Machine-learning estimates, not calculations

ML-estimated r2SCAN+rVV10 run on Sr(001)/SnO2-terminated BaSnO₃(001) (remark: this method failed a lab check: a work of adhesion's change between two substrates) finished: work of separation = 2.7 J/m²
ML-estimated r2SCAN+rVV10 run on Fm-3m Co2MnSi(111) on Pm-3n V3Ge(111) finished: work of separation = 5.4 J/m²
ML-estimated r2SCAN+rVV10 run on Cu₃Au(111)/TiSi(001) (remark: this method has passed no lab check, and failed one on pairs that react) finished: work of separation = 2.8 J/m²
ML-estimated r2SCAN+rVV10 run on CoPt(001) with a TaAs₂(201̄) overlayer finished: work of separation = 3.3 J/m²
ML-estimated r2SCAN+rVV10 run on rhombohedral CuAlO₂(011̄2) with a Co₂MnSi(110) overlayer (remark: this method failed a lab check: work of separation) finished: work of separation = 1.2 J/m²
ML-estimated r2SCAN+rVV10 run on Sr₃SnO(110) with a Zr₂Se(100) overlayer finished: work of separation = 0.8 J/m²
ML-estimated r2SCAN+rVV10 run on LiPb(101̄1) with a ZrPtGe(100) overlayer finished: work of separation = 2.4 J/m²
ML-estimated r2SCAN+rVV10 run on Ir(111)/N-terminated Ta₂N(0001) (remark: this method has passed no lab check, and failed one on pairs that react) finished: work of separation = 2.9 J/m²
ML-estimated r2SCAN+rVV10 run on AgBr(110) with a LaSF(101) overlayer finished: work of separation = 0.9 J/m²
ML-estimated r2SCAN+rVV10 run on Ni₂Si(101) with a Dy(101̄0) overlayer finished: work of separation = 3.6 J/m²
ML-estimated r2SCAN+rVV10 run on R-3c GaF3(0001) on P21 Te2O5(10-1) finished: work of separation = 1.2 J/m²
ML-estimated r2SCAN+rVV10 run on BiInO₃(010) with a Nb₅Se₄(100) overlayer (remark: this method failed a lab check: work of separation) finished: work of separation = 0.9 J/m²
ML-estimated r2SCAN+rVV10 run on Pd(111)/NiSi(111) (remark: this method has passed no lab check, and failed one on pairs that react) finished: work of separation = 4 J/m²
ML-estimated r2SCAN+rVV10 run on Pt₃Sn(111)/LaPO₄(001) (remark: this method failed a lab check: a work of adhesion's change between two substrates) finished: work of separation = 0.7 J/m²
ML-estimated r2SCAN+rVV10 run on LiTa₃O₈(010) with a Li₂ZrF₆(101̄0) overlayer finished: work of separation = 1.1 J/m²
ML-estimated r2SCAN+rVV10 run on GaAs(110) with a PtSn₂(111) overlayer (remark: this method failed a lab check: work of separation) finished: work of separation = 0.7 J/m²